Rough figures, taken from calculations and perturbed at random

cubic indium oxide, Sn substitutional on In neighboring a H interstitial
functional: approximate DFT-HSE06
E_bind (energy cost of separating the pair) for EF at midgap: -0.23 eV

wurtzite AlN (P63mc), Ge on Al's site next to Zr on Al's site
functional: approximate DFT-HSE06
E_bind (energy cost of separating the pair) for EF at the VBM: -0.78 eV

monoclinic gallium oxide, S substitutional on O neighboring a Ti substitutional on Ga
functional: approximate DFT-HSE06
E_bind (energy cost of separating the pair) for (S_O–Ti_Ga) (q = +3) from S_O (q = +2) + Ti_Ga (q = +1): -1.1 eV

HZO (HfZrO4) (Pc, No. 7), Ga substitutional on Hf neighboring a W substitutional on Hf, an ordered alloy
functional: approximate DFT-HSE06
remark: a level of Ga_Hf–W_Hf may be missing
transition level ε(0/1−) measured from the VBM: 3.54 eV

alpha-gallium nitride, In substitutional on Ga neighboring a Mg substitutional on Ga
functional: approximate DFT-HSE06
remark: a level of In_Ga–Mg_Ga(0) may be missing
E_bind (energy cost of separating the pair) for (In_Ga–Mg_Ga) (q = 0) from In_Ga (q = 0) + Mg_Ga (q = 0): 0.25 eV

silicon-I, substitutional B atom neighboring a Li interstitial
functional: approximate DFT-HSE06
E_bind (energy cost of separating the pair) for (B_Si–Li_i) (q = 0) from B_Si (q = -1) + Li_i (q = +1): 0.24 eV

baddeleyite-type hafnium oxide, N substitutional on O neighboring a S substitutional on O
functional: approximate DFT-HSE06
remark: a level of N_O–S_O may be missing
transition level ε(1+/1−) measured from the VBM: 3.14 eV

3C-SiC (F-43m), B on C's site next to interstitial H
functional: approximate DFT-HSE06
E_bind (energy cost of separating the pair) for EF at midgap: 1.47 eV